Surrogate-model predictions

estimated r2SCAN+rVV10 run on tetragonal YB4(100)/tetragonal CuAu(110) interface finished: separation work = 2.68 J/m2
estimated r2SCAN+rVV10 run on cubic LaCd(110)/tetragonal ThOS(001) interface (remark: this method failed a lab check: work of separation) finished: separation work = 1.24 J/m2
estimated r2SCAN+rVV10 run on fcc Al(110)/tetragonal Cu2ZnGeSe4(101) interface (remark: this method failed a lab check: work of separation) finished: separation work = 1.31 J/m2
estimated r2SCAN+rVV10 run on fcc Pt(110)/orthorhombic La3TaO7(110) interface (remark: this method failed a lab check: work of separation) finished: separation work = 1.61 J/m2
estimated r2SCAN+rVV10 run on Ga(010)/Ta-terminated ε-TaN-type TaN(0001) (remark: this method has passed no lab check, and failed one on pairs that react) finished: ideal work of separation (W_sep) = 4.15 J/m2
estimated r2SCAN+rVV10 run on monoclinic Bi2Se3O10(100)/mullite-type Bi2Al4O9(001) interface finished: separation work = 0.45 J/m2
estimated r2SCAN+rVV10 run on cubic RbAu(100)/tetragonal InGaP2(100) [zincblende (110)] interface finished: separation work = 1.05 J/m2
estimated r2SCAN+rVV10 run on P4/mmm K2PtCl4(100) on Ibam Ba2ZnSb2(110) finished: separation work = 0.52 J/m2